Surrogate-model predictions

At the ML-r2SCAN level, the Fe interstitial with charge 0 in HfO2 (monoclinic) shows a migration energy of 2.33 eV.
According to ML-estimated r2SCAN, mobile interstitial Mg in charge state 0 in Y2O3 (bixbyite) has a diffusion barrier of 0.95 eV.
According to ML-r2SCAN, the +1 state of I on O moving with a neighbouring V_O in Y3Al5O12 (garnet) has a migration enthalpy of 3.89 eV.
According to surrogate HSE06, the nearest-neighbour pair of the Li_Ga substitutional defect and Cl occupying one O site in β-Ga2O3 (space group C2/m) has a binding energy evaluated at the conduction band's bottom of 1.67 eV.
At the ML-estimated r2SCAN level, interstitial B in charge state -1 in CdTe (zinc-blende) shows a diffusion barrier of 0.77 eV.
According to ML-HSE06, N substituting for C with Ba substituting for C as its nearest neighbour in diamond has a charge-conserving binding energy for Ba_C(-1) + N_C(+1) → Ba_C–N_C(0) of 4.4 eV.
According to ML-predicted HSE06, the F_S-Si_S complex in 2H-MoS2 (space group P63/mmc) has a binding energy (positive if they attract) (Fermi level at mid-gap) of 0.68 eV.
At the estimated r2SCAN level, the Ru interstitial [+2] in zinc-blende BAs shows a migration barrier of 2.47 eV.
At the ML-estimated HSE06 level, a nearest-neighbor pair of a Te_N substitution and B on the Al site in wurtzite AlN (remark: shallow levels aren't counted) shows a 0/-1 level below the conduction band minimum of 0.35 eV.
At the estimated HSE06 level, the first-neighbour pair formed by the Fe_Be substitutional defect and Ge at a site normally held by Be in wurtzite BeO shows a stabilization energy of the pair in Fe_Be(0) + Ge_Be(+2) → Fe_Be–Ge_Be(+2) of 0.03 eV.
According to ML-predicted HSE06, the Ga_In-Li_i complex in bixbyite In2O3 has a neutral binding energy of 0.21 eV.
At the surrogate HSE06 level, substitutional Ba on the B site as a nearest neighbour of an interstitial H atom in zinc-blende BN shows a stabilization energy of the pair in Ba_B(+1) + H_i(+1) → Ba_B–H_i(+2) of 1.05 eV.
According to surrogate HSE06, C on O's site next to Zn on Sn's site in rutile SnO2 (remark: shallow levels aren't counted) has a +2/0 level, VBM-referenced of 2.48 eV.
According to ML-HSE06, Al on O's site next to interstitial Li in θ-Al2O3 (remark: shallow levels aren't counted) has a E(+1/0) − E_VBM of 3.7 eV.
At the ML-estimated HSE06 level, a complex of substitutional C on the As sublattice and a Ga_As substitution in zinc-blende GaAs (remark: shallow levels aren't counted) shows a E(-2/-3) − E_VBM of 1.07 eV.
At the ML-estimated HSE06 level, the Ca_Ti-H_i pair in antiferrodistortive SrTiO3 shows a binding energy of the neutral pair of 2.44 eV.
At the estimated HSE06 level, the B_Si-Pd_Si pair in 4H-SiC (space group P63mc) (remark: shallow levels aren't counted) shows a transition level above valence band (-2/-3) of 2.85 eV.
At the estimated HSE06 level, the Pd_Si-Sb_Si complex in diamond cubic Si (space group Fd-3m) shows a binding energy of the complex formed via Pd_Si(-1) + Sb_Si(+1) + e⁻ → Pd_Si–Sb_Si(-1) of 0.69 eV.
At the estimated HSE06 level, the first-neighbour pair formed by the Ge-on-Si substitution and the Hf monovacancy in HfSiO4 (space group I41/amd) shows an association energy for Ge_Si(0) + v_Hf(-4) → Ge_Si–v_Hf(-4) of 0.19 eV.
According to surrogate r2SCAN, the interstitial Sn atom with charge -2 in GaSb (space group F-43m) (zinc-blende) has a kinetic barrier to long-range diffusion of 1.07 eV.
At the ML-estimated HSE06 level, the nearest-neighbour pair of B substituting for Si and an extra N atom between lattice sites in alpha-quartz SiO2 (space group P3221) (remark: shallow levels aren't counted) shows a distance of the 0/-1 level below the conduction band of 2.99 eV.
At the estimated HSE06 level, one F atom in an interstitial position with one Li atom in an interstitial position as its nearest neighbour in monoclinic ZrO2 (remark: shallow levels aren't counted) shows a E(+1/0) − E_VBM of 1.08 eV.
At the surrogate HSE06 level, B at a site normally held by Si as a nearest neighbour of Cd occupying one Si site in Si2N2O (space group Cmc21) (remark: shallow levels aren't counted) shows a -2/-3 ionization level above the VBM of 3.36 eV.
At the ML-predicted HSE06 level, the N_O-Ta_La pair in A-type La2O3 shows a fixed-charge binding energy (q = +7) of -0.17 eV.